Source of all values: a machine-learned model estimating the named method's output, not calculations or measurements. Some random noise has been added.

Entry for SiGe with Pd on the Ge sublattice sitting right next to one Y atom in place of a host Ge atom: ML-predicted HSE06 pair stabilization energy (energy saved by combining two neutral defects into a neutral complex) = 1.3 eV.
The short answer is that the ML-predicted r2SCAN+rVV10 work of separation (relaxed separated slabs minus the joined interface, per unit area, with the impurity on its preferred side) for the Al3Sc(111)-on-anti-CdI2-type Ta2C(01-11) interface carrying Al at a dose of 2.3e14 cm^-2 (remark: this method has passed no lab check, and failed one on pairs that react) is 2.68 J/m2.
The ML-predicted r2SCAN value of the minimum segregation energy (interface minus semiconductor interior, at the most favourable site) for Al on the Ge sublattice at the interface of Sr5Ge3 on Ge(110) (remark: an idealized interface) is about -0.5 eV.
Result for an interstitial Nb atom at the interface of CaGe on Si(001) (remark: an idealized interface), ML-predicted r2SCAN level, segregation energy (energy change on moving the dopant from inside the semiconductor to its most stable interface site): -1.1 eV.
In the ML-predicted HSE06 description of SiGe (F-43m) containing the La_Si substitutional defect and Br substituting for Ge as nearest neighbours, the pair binding strength (energy by which the neutral pair lies below its separate neutral constituents) is 3.95 eV.
[ML-predicted r2SCAN] The work of separation (relaxed separated slabs minus the joined interface, per unit area, with the impurity on its preferred side) for the In(101)/C-ended W2C(110) (ζ-Fe2N structure) interface with 11.3 O atoms per square nanometre (remark: not checked against measurements) is about 1.06 J/m2.
For the Ag_i defect with Sc at a site normally held by Sn as its nearest neighbour in SnO (P4/nmm), the pairing energy (isolated neutral defects minus neutral pair, positive if bound) at the ML-predicted HSE06 level of theory is 0.7 eV.
For a single Al atom replacing Si in the interfacial region of ZrGe/Si(001) (remark: an idealized interface), we find the ML-predicted r2SCAN minimum segregation energy (interface minus semiconductor interior, at the most favourable site) to be -1.5 eV.
For a vacancy decorated with three Ga and one N on adjacent substitutional sites in Si (remark: all defects neutral), the overall binding energy expected from ML-predicted HSE06 is 5.8 eV.
This section concerns Te occupying one Si site at the Si(111) face beneath a layer of LaIr5 (remark: an idealized interface), whose segregation energy (negative when the best interface site is more stable than a site inside the semiconductor) in ML-predicted r2SCAN is about -1.3 eV.
The ML-predicted HSE06 result for the pair binding strength (energy by which the neutral pair lies below its separate neutral constituents) of a single Mo atom replacing B paired with Cu at an interstitial site at nearest-neighbour distance in cubic BN is 0.6 eV.
The ML-predicted HSE06 binding energy (cost of moving the two defects far apart, all species neutral) for the 1NN complex of the Al interstitial with an interstitial Sc atom in InGaAs2 is 0.6 eV.
For reference, the ML-predicted HSE06 binding energy of the added interstitial for the vacancy-centred Bi4V cluster in Si (Fd-3m) after capturing the Na interstitial (remark: all defects neutral) is 1.18 eV.
ML-predicted HSE06 puts the pair binding energy (neutral charge states, negative if unbound) for As on the Ge sublattice directly beside a single Ca atom replacing Ge in SiGe (F-43m) at about 1.46 eV.
With exchange and correlation described by ML-predicted HSE06, the defect-defect binding energy for the Hf interstitial directly beside H occupying one O site in Hf0.5Zr0.5O2 in hafnia's polar orthorhombic form, with Hf and Zr in alternate (001) planes (remark: all defects neutral) is about 1.4 eV.
Within ML-predicted r2SCAN, the interface segregation energy (referenced to the dopant inside the semiconductor, negative if the best interface site attracts it) for Hf at an interstitial site sitting between the LaGe film and the Si(001) surface (remark: an idealized interface) comes to -2.16 eV.
Within ML-predicted r2SCAN+rVV10, the relaxed separation work for Bi(0001) in contact with Mo-ended rhombohedral MoB2-type MoB2(0001) across an interface containing Cr at an areal density of 8.0 nm^-2 (remark: this method has passed no lab check, and failed one on pairs that react) comes to 2.68 J/m2.
If you need the relaxed film-substrate work of separation for Os(0001)/δ-MoN-type MoN(10-10) with Ti impurities at 1.2e15 cm⁻² between film and substrate (remark: this method has passed no lab check, and failed one on pairs that react), ML-predicted r2SCAN+rVV10 gives 5.2 J/m².
